ML-r2SCAN predicts that Ag21Mg5Ac7Se22S4 (P-1) has an ion-clamped dielectric constant (r²SCAN) of 7.62.
ML-HSE06 predicts that Nb3LaO9 (C2221) has an ε∞ of 4.96.
ML-r2SCAN predicts that BaZrAs2O8 (C2/m) has an ε∞ of 3.09.
ML-HSE06 gives Bi4La2Ca3S12 (Aem2) an ε∞ of 8.1.